Surrogate-model predictions

compound  symmetry  system  functional  result
wurtzite beryllia  P6$_3$mc, hexagonal  Na–Na complex (NaBe–NaBe)  ML-estimated HSE06  complex binding energy (positive = bound) for Na$_{\mathrm{Be}}$′ + Na$_{\mathrm{Be}}^{×}$ → (Na$_{\mathrm{Be}}$–Na$_{\mathrm{Be}}$)′ 0.59 eV
rutile titania  -  Mg–Nb complex (MgTi–NbTi)  ML-predicted HSE06  complex binding energy (positive = bound) for Fermi level at the host's own trapped hole's level 0.14 eV
indium gallium zinc oxide  P2/m, monoclinic  Ba–vacancy complex (BaGa–VO), ordered alloy phase  ML-estimated HSE06  complex binding energy (positive = bound) for Ba$_{\mathrm{Ga}}$′ + V$_{\mathrm{O}}^{••}$ → (Ba$_{\mathrm{Ga}}$–V$_{\mathrm{O}}$)$^{•}$ 1.77 eV
wurtzite aluminium nitride  P6$_3$mc, hexagonal  Ag–vacancy complex (AgAl–VAl)  surrogate HSE06  complex binding energy (positive = bound) for Ag$_{\mathrm{Al}}$′ + V$_{\mathrm{Al}}^{×}$ → (Ag$_{\mathrm{Al}}$–V$_{\mathrm{Al}}$)′ 0.76 eV
β-gallia  -  Mg–Na complex (MgGa–NaGa)  surrogate HSE06  complex binding energy (positive = bound) for Fermi level at the host's own trapped hole's level 0.74 eV
monoclinic HfO2  P21/c  Sc on Hf's site next to Ta on Hf's site  estimated HSE06  complex binding energy (positive = bound) for Sc$_{\mathrm{Hf}}$′ + Ta$_{\mathrm{Hf}}$′ → (Sc$_{\mathrm{Hf}}$–Ta$_{\mathrm{Hf}}$)′′ -0.15 eV
alpha-quartz SiO2  P3221  P on Si's site next to Sr on Si's site  surrogate HSE06  complex binding energy (positive = bound) for P$_{\mathrm{Si}}^{•}$ + Sr$_{\mathrm{Si}}$′′ → (P$_{\mathrm{Si}}$–Sr$_{\mathrm{Si}}$)′ 2.58 eV
3C-carborundum  -  Al–Ge complex (AlSi–GeSi)  ML-predicted HSE06  complex binding energy (positive = bound) for Al$_{\mathrm{Si}}$′ + Ge$_{\mathrm{Si}}^{×}$ → (Al$_{\mathrm{Si}}$–Ge$_{\mathrm{Si}}$)′ -0.07 eV
hafnon (hafnium orthosilicate)  -  Fe–C complex (Fe$_{\mathrm{Hf}}$–C$_{\mathrm{i}}$)  estimated HSE06  complex binding energy (positive = bound) for Fe$_{\mathrm{Hf}}$′′ + C$_{\mathrm{i}}$′′ → (Fe$_{\mathrm{Hf}}$–C$_{\mathrm{i}}$)′′′′ -0.81 eV
diamond cubic elemental silicon  Fd$\bar{3}$m, cubic  Al–Zn complex (AlSi–ZnSi)  ML-predicted HSE06  complex binding energy (positive = bound) for neutral defects 1.17 eV
wurtzite gallium(III) nitride  -  Ta–Cu complex (Ta$_{\mathrm{Ga}}$–Cu$_{\mathrm{i}}$)  surrogate HSE06  complex binding energy (positive = bound) for neutral defects 1.22 eV
2H-tungsten disulphide  -  Ba–Ta complex (BaW–TaW)  estimated HSE06  complex binding energy (positive = bound) for neutral defects 0.64 eV